A machine-learned model estimated all of the following values to approximate the stated functional; they are not calculations or measurements. Some random noise has been added.

The ML-r²SCAN number for the segregation energy of an extra W atom between lattice sites at the boundary between Si(100) and a film of Ti (hcp) (remark: an idealized interface) is -3.65 eV.
We report the ML-r²SCAN segregation energy (best interface site versus semiconductor bulk, negative values favour pile-up) for interstitial Ta at the interface between Ta2B (relaxed from COD 1511330) and Si(100) (remark: an idealized interface) as about -2.46 eV.
The ML-r²SCAN value of the solute segregation energy (energy with the dopant at its preferred interface site less that with it in the semiconductor) for an interface between W and SiGe(100) containing the Al_i defect (remark: an idealized interface) is about -2.3 eV.
Density functional theory with ML-r²SCAN puts the dopant segregation energy (best interface site relative to the semiconductor interior, negative if the interface is preferred) for Ga on Si(111) with an extra Li atom between lattice sites at the interface (remark: an idealized interface) at about -0.9 eV.
The predicted segregation energy (negative when the best interface site is more stable than a site inside the semiconductor) for Ag at an interstitial site at the interface that Ge(100) forms with HfGe2 (remark: an idealized interface), using ML-r²SCAN, is -1.92 eV.
Evaluating the best-site segregation energy (interface minus semiconductor interior) for Ag at an interstitial site in the interfacial region of BaSi6 (relaxed from COD 8103027)/Si(100) (remark: an idealized interface) with ML-r²SCAN gives -2.4 eV.
For Zr at an interstitial site at the amorphous Ti0.8Si0.2O2/SiGe(100) interface (remark: an idealized interface; a learned potential made the glass), the best-site segregation energy expected from ML-r²SCAN is -3.51 eV.
ML-r²SCAN predicts the segregation energy for Te substituting for Si at the buried interface of NbB-covered Si(111) (remark: an idealized interface) to be -1.48 eV.
Q: What is the ML-r²SCAN interfacial segregation energy for interstitial Ti at the plane of contact between ScSb and Si(100) (remark: an idealized interface)? A: -1.61 eV.
For the minimum segregation energy (interface minus semiconductor interior, at the most favourable site) for a substitutional Bi atom at the Rh2Si/Si(110) interface (remark: an idealized interface), the ML-r²SCAN value is -1.0 eV.
The ML-r²SCAN value of the segregation energy (final minus initial energy as the dopant leaves the semiconductor interior for the best interface site) for the TiAl (L10)/Si(111) heterointerface hosting a single Se atom replacing Si (remark: an idealized interface) is -2.7 eV.
ML-r²SCAN interfacial dopant segregation energy for one Ge atom in place of a host Si atom at the buried interface of CaGe2-covered Si(111) (remark: an idealized interface): about -0.3 eV.
Estimated energy of segregation (dopant at the optimal interface site minus dopant in the semiconductor) for the amorphous HfSiO4/Si(100) interface with a substitutional Bi atom (remark: an idealized interface; a learned potential made the glass) (ML-r²SCAN): -0.3 eV.
Within the ML-r²SCAN approximation, the interfacial segregation energy for one Fe atom in an interstitial position sitting between the Cr3Si (A15) film and the Si(100) surface (remark: an idealized interface) takes the value -3.0 eV.
Property: bulk-to-interface transfer energy (dopant energy at the best interface site minus that in the semiconductor); system: the Al_Si substitutional defect sitting between the Pd (fcc) film and the SiGe(100) surface (remark: an idealized interface); ML-r²SCAN value: -1.29 eV.
